# Surrogate-model predictions for known or invented materials (not simulated directly)

| Formula | Symmetry | Functional | Hole mass [m_e] |
|---|---|---|---|
| cesium fluoride | #221 | ML-r2SCAN | 2.45 |
| Ra4Sb4Se11 | #58 | ML-r2SCAN+rVV10 | 1.48 |